Calculated results with some random noise added

Mg on Hf's site next to Ta on Hf's site in polar orthorhombic HfO2 was studied in approximate HSE06 (remark: some electrons of Mg_Hf–Ta_Hf(-6) may be the host's own; Mg_Hf–Ta_Hf(-6) may not be converged; some electrons of Ta_Hf(-4) may be the host's own), where its binding energy (positive if they attract) (Mg_Hf(-2) + Ta_Hf(-4) → Mg_Hf–Ta_Hf(-6)) equals -1.12 eV.

Within approximate r2SCAN, the interstitial S atom, q = -2 in fluorite CaF2 (remark: r2SCAN's barrier changed by -0.87 eV from the smaller supercell to the larger, so it may not be converged in the cell's size; In r2SCAN a form with the displaced host atom further from the guest, or the host further rearranged, lies up to 0.8 eV below the lowest compact form; The lowest form's or the saddle's largest moves, in the smaller cell and then in HSE06, add up to over 0.8 Å, so HSE06's value is less sure) is found to have a long-range migration barrier (within the (1 1 1) plane) of 0.02 eV.

Within approximate HSE06, Cu on Ga's site next to Mg on Ga's site in cubic GaAs is found to have a fixed-charge binding energy for Cu_Ga(0) + Mg_Ga(-1) → Cu_Ga–Mg_Ga(-1) of 0.05 eV.

Interstitial H next to interstitial H in rhombohedral LaAlO3 was studied in approximate HSE06 (remark: at or just beyond a band edge in HSE06), where its 0/-2 transition level relative to the CBM (downward) equals -0.43 eV.

The S_N-H_i pair in α-GaN was studied in approximate HSE06, where its binding energy, neutral complex from neutral partners equals 1.66 eV.

The 1NN complex of the W-on-Hf substitution with La at a site normally held by Hf in Hf0.5Zr0.5O2 in hafnia's polar orthorhombic form, with Hf and Zr in alternate (001) planes was studied in approximate HSE06, where its binding energy, neutral complex from neutral partners equals 2.9 eV.

Within approximate HSE06, Al substituting for Si paired with a missing Si atom in 3C-SiC (remark: Al_Si–v_Si(+1) can rearrange into a lower defect; Al_Si–v_Si(0) can rearrange into a lower defect; Al_Si–v_Si can rearrange into a lower defect) is found to have a transition level above valence band (+1/0) of -0.39 eV.

Hf on the Si sublattice immediately neighbouring the Ge_Si substitutional defect in alpha-quartz SiO2 (P3221) was studied in approximate HSE06, where its neutral-state association energy equals -0.13 eV.

A complex of Al replacing a Mg atom and a Ti_Mg substitution in rock-salt MgO was studied in approximate HSE06, where its transition level above valence band (+2/+1) equals 4.27 eV.

Within approximate HSE06, Sn migration by the interstitial mechanism in Y2O3 (Ia-3) (bixbyite, charge +4) is found to have a migration barrier (in all three dimensions) of 1.9 eV.

A single O atom replacing N directly beside a vacant B site in zinc-blende BN was studied in approximate HSE06, where its energy of the +1/0 transition below the conduction band bottom equals 5.41 eV.

C on O's site next to Li on Ga's site in beta-Ga2O3 (C2/m) was studied in approximate HSE06 (remark: C_O–Li_Ga(-1) has rearranged away from the named sites; C_O–Li_Ga(-2) has rearranged away from the named sites), where its transition level for -1/-2 relative to the VBM equals 3.62 eV.

The Te_As-V_In complex in CuAu-I ordered InGaAs2 (P-4m2) (an ordered alloy) was studied in approximate HSE06, where its energy of the -1/-2 transition above the valence band top equals 0.5 eV.

Within approximate HSE06, interstitial H in α-Al2O3 (R-3c) is found to have a +1/-1 level relative to the VBM of 5.84 eV.

The W_Mo-H_i complex in 2H-MoS2 (P63/mmc) was studied in approximate HSE06, where its thermodynamic 0/-1 level above the valence band equals 1.27 eV.

Within approximate HSE06, the nearest-neighbour pair of Ga on the In sublattice and the N-on-O substitution in bixbyite In2O3 (remark: the host may rearrange around Ga_In–N_O(+4); N_O(+5) may not be converged) is found to have a binding energy (positive if they attract) (Fermi level at the host's own trapped hole's level) of 0.57 eV.